Estimated by a model fitted to DFT

TaB₂(10-12) [P6/mmm] grown on NbRh₃(100) [Pm-3m] | estimated r2SCAN+rVV10 | interface separation energy: 4.74 J m⁻²
TaSi₂(0001) [P6₄22] grown on PtSn(10-10) [P6₃/mmc] | estimated r2SCAN+rVV10 | interface separation energy: 1.95 J m⁻²
P4/mmm MnAl(201) on Fm-3m Co(111) | estimated r2SCAN+rVV10 | interface separation energy: 3.79 J m⁻²
SrMg(110) [Pm-3m] grown on LaB₆(111) [Pm-3m] | estimated r2SCAN+rVV10 | interface separation energy: 1.36 J m⁻²
Ta₆S(100) [C2/c] grown on Pt₂B(0001) [P6₃/mmc] | estimated r2SCAN+rVV10 | interface separation energy: 4.05 J m⁻²
C2/c LiTa3O8(110) on Fm-3m PbS(110) | estimated r2SCAN+rVV10 | interface separation energy: 0.5 J m⁻²
C2/c Nb2O5(001) on Pnma BaBr2(101) | estimated r2SCAN+rVV10 | interface separation energy: 0.61 J m⁻²
TaB₂(10-11) [P6/mmm] grown on MoSi₂(001) [I4/mmm] | estimated r2SCAN+rVV10 | interface separation energy: 2.63 J m⁻²
Y₂C(0001) [R-3m] grown on TaO₂(110) [P4₂/mnm] | estimated r2SCAN+rVV10 | interface separation energy: 2.44 J m⁻²
Sc₅Ge₃(0001) [P6₃/mcm] grown on Be(0001) [P6₃/mmc] | estimated r2SCAN+rVV10 | interface separation energy: 2.16 J m⁻²
YGe(001) [Cmcm] grown on Al(110) [Fm-3m] | estimated r2SCAN+rVV10 | interface separation energy: 1.9 J m⁻²
Pm-3m NdZn(111) on Pnma Cr3C(010) | estimated r2SCAN+rVV10 | interface separation energy: 3.78 J m⁻²